* In0.75Al0.25As0.4375P0.5625/Hg0.25Zn0.25Cd0.0625Mg0.4375Se on InP(001): ML-HSE06 with spin–orbit coupling (remark: this method failed a lab check) conduction band offset (Hg₀.₂₅Zn₀.₂₅Cd₀.₀₆₂₅Mg₀.₄₃₇₅Se relative to In₀.₇₅Al₀.₂₅As₀.₄₃₇₅P₀.₅₆₂₅) -0.20 eV
* interface of InGaP (In fraction 0.5625) with In₀.₅Ga₀.₅As₀.₂₅P₀.₇₅, (001) orientation, at the in-plane lattice constant of GaAs: ML-HSE06 with spin–orbit coupling (remark: this method failed a lab check) conduction band offset (In₀.₅Ga₀.₅As₀.₂₅P₀.₇₅ relative to In₀.₅₆₂₅Ga₀.₄₃₇₅P) -0.08 eV
* interface of GaAs₀.₅₆₂₅P₀.₃₁₂₅Sb₀.₁₂₅ with In₀.₄₃₇₅Al₀.₃₁₂₅Ga₀.₂₅P, (001) orientation, at the in-plane lattice constant of GaAs: ML-HSE06 with spin–orbit coupling (remark: this method failed a lab check) conduction band offset (In₀.₄₃₇₅Al₀.₃₁₂₅Ga₀.₂₅P relative to GaAs₀.₅₆₂₅P₀.₃₁₂₅Sb₀.₁₂₅) 0.06 eV
* interface of AlAs with InAlP (In fraction 0.875), (110) orientation, at the in-plane lattice constant of Zn₀.₁₈₇₅Mg₀.₈₁₂₅S: ML-HSE06 with spin–orbit coupling (remark: this method failed a lab check) conduction band offset (In₀.₈₇₅Al₀.₁₂₅P relative to AlAs) -0.07 eV
* In0.1875Al0.625Ga0.1875As/In0.375Ga0.625As0.9375P0.0625 on InP(001): ML-HSE06 with spin–orbit coupling (remark: this method failed a lab check) conduction band offset (In₀.₃₇₅Ga₀.₆₂₅As₀.₉₃₇₅P₀.₀₆₂₅ relative to In₀.₁₈₇₅Al₀.₆₂₅Ga₀.₁₈₇₅As) -0.70 eV
* ZnS0.5625Te0.4375/GaAs on GaAs(001): ML-HSE06 with spin–orbit coupling (remark: this method failed a lab check) conduction band offset (GaAs relative to ZnS₀.₅₆₂₅Te₀.₄₃₇₅) -0.42 eV
* interface of InGaAs (In fraction 0.4375) with InAlAs (In fraction 0.8125), (001) orientation, at the in-plane lattice constant of InAs₀.₈₇₅P₀.₁₂₅: ML-HSE06 with spin–orbit coupling (remark: this method failed a lab check) conduction band offset (In₀.₈₁₂₅Al₀.₁₈₇₅As relative to In₀.₄₃₇₅Ga₀.₅₆₂₅As) 0.16 eV
* interface of Al₀.₁₂₅Ga₀.₈₇₅As₀.₅Sb₀.₅ with In₀.₆₂₅Al₀.₃₇₅As₀.₄₃₇₅Sb₀.₅₆₂₅, (001) orientation, at the in-plane lattice constant of InAs: ML-HSE06 with spin–orbit coupling (remark: this method failed a lab check) conduction band offset (In₀.₆₂₅Al₀.₃₇₅As₀.₄₃₇₅Sb₀.₅₆₂₅ relative to Al₀.₁₂₅Ga₀.₈₇₅As₀.₅Sb₀.₅) 0.18 eV
* interface of In₀.₅Al₀.₁₈₇₅Ga₀.₃₁₂₅As with MgSe, (001) orientation, at the in-plane lattice constant of InP: ML-HSE06 with spin–orbit coupling (remark: this method failed a lab check) conduction band offset (MgSe relative to In₀.₅Al₀.₁₈₇₅Ga₀.₃₁₂₅As) 0.81 eV
* interface of ZnSeTe (Te fraction 0.3125) with GaPSb (Sb fraction 0.3125), (001) orientation, at the in-plane lattice constant of Zn₀.₃₁₂₅Mg₀.₆₈₇₅S: ML-HSE06 with spin–orbit coupling (remark: this method failed a lab check) conduction band offset (GaP₀.₆₈₇₅Sb₀.₃₁₂₅ relative to ZnSe₀.₆₈₇₅Te₀.₃₁₂₅) 0.04 eV
* interface of ZnSTe (Te fraction 0.875) with MgSe, (001) orientation, at the in-plane lattice constant of GaP: ML-HSE06 with spin–orbit coupling (remark: this method failed a lab check) conduction band offset (MgSe relative to ZnS₀.₁₂₅Te₀.₈₇₅) -0.22 eV
* In0.125Al0.0625Ga0.8125As/In0.125Al0.875As0.5625Sb0.4375 on GaSb(001): ML-HSE06 with spin–orbit coupling (remark: this method failed a lab check) conduction band offset (In₀.₁₂₅Al₀.₈₇₅As₀.₅₆₂₅Sb₀.₄₃₇₅ relative to In₀.₁₂₅Al₀.₀₆₂₅Ga₀.₈₁₂₅As) 0.91 eV
* In0.3125Ga0.6875As0.375P0.625/GaP on In0.25Ga0.75P(001): ML-HSE06 with spin–orbit coupling (remark: this method failed a lab check) conduction band offset (GaP relative to In₀.₃₁₂₅Ga₀.₆₈₇₅As₀.₃₇₅P₀.₆₂₅) -0.03 eV
* interface of InGaAs (In fraction 0.75) with AlGaSb (Al fraction 0.6875), (001) orientation, at the in-plane lattice constant of GaSb: ML-HSE06 with spin–orbit coupling (remark: this method failed a lab check) conduction band offset (Al₀.₆₈₇₅Ga₀.₃₁₂₅Sb relative to In₀.₇₅Ga₀.₂₅As) 1.38 eV
* interface of InGaAs (In fraction 0.4375) with InAlAs (In fraction 0.3125), (001) orientation, at the in-plane lattice constant of InP: ML-HSE06 with spin–orbit coupling (remark: this method failed a lab check) conduction band offset (In₀.₃₁₂₅Al₀.₆₈₇₅As relative to In₀.₄₃₇₅Ga₀.₅₆₂₅As) 0.77 eV
* Hg0.125Cd0.6875Mg0.1875Te/Hg0.125Mg0.875Te on CdS0.1875Te0.8125(001): ML-HSE06 with spin–orbit coupling (remark: this method failed a lab check) conduction band offset (Hg₀.₁₂₅Mg₀.₈₇₅Te relative to Hg₀.₁₂₅Cd₀.₆₈₇₅Mg₀.₁₈₇₅Te) 0.62 eV
* interface of AlGaSb (Al fraction 0.375) with In₀.₇₅Al₀.₁₂₅Ga₀.₁₂₅As₀.₇₅Sb₀.₂₅, (110) orientation, at the in-plane lattice constant of InAs: ML-HSE06 with spin–orbit coupling (remark: this method failed a lab check) conduction band offset (In₀.₇₅Al₀.₁₂₅Ga₀.₁₂₅As₀.₇₅Sb₀.₂₅ relative to Al₀.₃₇₅Ga₀.₆₂₅Sb) -0.99 eV
* interface of GaPSb (Sb fraction 0.875) with InAs, (001) orientation, at the in-plane lattice constant of InP: ML-HSE06 with spin–orbit coupling (remark: this method failed a lab check) conduction band offset (InAs relative to GaP₀.₁₂₅Sb₀.₈₇₅) -0.98 eV
* interface of InGaN (In fraction 0.25) with InAlN (In fraction 0.25), (0001) orientation, at the in-plane lattice constant of AlN: ML-HSE06 with spin–orbit coupling (remark: this method failed a lab check) conduction band offset (In₀.₂₅Al₀.₇₅N relative to In₀.₂₅Ga₀.₇₅N) 0.70 eV
* interface of InAsP (P fraction 0.75) with Hg₀.₃₇₅Mg₀.₆₂₅S₀.₈₁₂₅Te₀.₁₈₇₅, (110) orientation, at the in-plane lattice constant of InP: ML-HSE06 with spin–orbit coupling (remark: this method failed a lab check) conduction band offset (Hg₀.₃₇₅Mg₀.₆₂₅S₀.₈₁₂₅Te₀.₁₈₇₅ relative to InAs₀.₂₅P₀.₇₅) -0.01 eV
* In0.5625Ga0.4375P/InP on GaP0.0625Sb0.9375(001): ML-HSE06 with spin–orbit coupling (remark: this method failed a lab check) conduction band offset (InP relative to In₀.₅₆₂₅Ga₀.₄₃₇₅P) -0.04 eV
* In0.6875Al0.1875Ga0.125P/In0.25Al0.75As on GaAs0.3125Sb0.6875(001): ML-HSE06 with spin–orbit coupling (remark: this method failed a lab check) conduction band offset (In₀.₂₅Al₀.₇₅As relative to In₀.₆₈₇₅Al₀.₁₈₇₅Ga₀.₁₂₅P) 0.26 eV
* interface of InGaN (In fraction 0.75) with AlGaN (Al fraction 0.5), (0001) orientation, at the in-plane lattice constant of ZnO: ML-HSE06 with spin–orbit coupling (remark: this method failed a lab check) conduction band offset (Al₀.₅Ga₀.₅N relative to In₀.₇₅Ga₀.₂₅N) 1.69 eV
* interface of InAlAs (In fraction 0.625) with InAlAs (In fraction 0.5), (001) orientation, at the in-plane lattice constant of InAs₀.₁₂₅P₀.₈₇₅: ML-HSE06 with spin–orbit coupling (remark: this method failed a lab check) conduction band offset (In₀.₅Al₀.₅As relative to In₀.₆₂₅Al₀.₃₇₅As) 0.17 eV
* interface of GaN with InSb, (0001) orientation, at the in-plane lattice constant of InN: ML-HSE06 with spin–orbit coupling (remark: this method failed a lab check) conduction band offset (InSb relative to GaN) 0.22 eV
* In0.75Al0.25As0.9375P0.0625/Al0.0625Ga0.9375As0.75Sb0.25 on InP(001): ML-HSE06 with spin–orbit coupling (remark: this method failed a lab check) conduction band offset (Al₀.₀₆₂₅Ga₀.₉₃₇₅As₀.₇₅Sb₀.₂₅ relative to In₀.₇₅Al₀.₂₅As₀.₉₃₇₅P₀.₀₆₂₅) 0.12 eV
* In0.6875Al0.3125As0.75P0.25/In0.5Al0.5As on In0.625Al0.375As(001): ML-HSE06 with spin–orbit coupling (remark: this method failed a lab check) conduction band offset (In₀.₅Al₀.₅As relative to In₀.₆₈₇₅Al₀.₃₁₂₅As₀.₇₅P₀.₂₅) 0.15 eV
* In0.3125Al0.6875P/Si0.78125Ge0.15625Sn0.0625 on Ge(110): ML-HSE06 with spin–orbit coupling (remark: this method failed a lab check) conduction band offset (Si₀.₇₈₁₂₅Ge₀.₁₅₆₂₅Sn₀.₀₆₂₅ relative to In₀.₃₁₂₅Al₀.₆₈₇₅P) -0.26 eV
* interface of InAsSb (Sb fraction 0.0625) with AlPSb (Sb fraction 0.875), (001) orientation, at the in-plane lattice constant of InAs₀.₇₅P₀.₂₅: ML-HSE06 with spin–orbit coupling (remark: this method failed a lab check) conduction band offset (AlP₀.₁₂₅Sb₀.₈₇₅ relative to InAs₀.₉₃₇₅Sb₀.₀₆₂₅) 1.25 eV
* interface of Al₀.₇₅Ga₀.₂₅As₀.₃₁₂₅Sb₀.₆₈₇₅ with Al₀.₃₇₅Ga₀.₆₂₅As₀.₆₈₇₅Sb₀.₃₁₂₅, (110) orientation, at the in-plane lattice constant of InP: ML-HSE06 with spin–orbit coupling (remark: this method failed a lab check) conduction band offset (Al₀.₃₇₅Ga₀.₆₂₅As₀.₆₈₇₅Sb₀.₃₁₂₅ relative to Al₀.₇₅Ga₀.₂₅As₀.₃₁₂₅Sb₀.₆₈₇₅) -0.24 eV
* interface of InP with ZnMgSe (Zn fraction 0.1875), (001) orientation, at the in-plane lattice constant of InP: ML-HSE06 with spin–orbit coupling (remark: this method failed a lab check) conduction band offset (Zn₀.₁₈₇₅Mg₀.₈₁₂₅Se relative to InP) 0.68 eV
* interface of InGaP (In fraction 0.5625) with AlSb, (110) orientation, at the in-plane lattice constant of InP: ML-HSE06 with spin–orbit coupling (remark: this method failed a lab check) conduction band offset (AlSb relative to In₀.₅₆₂₅Ga₀.₄₃₇₅P) 0.45 eV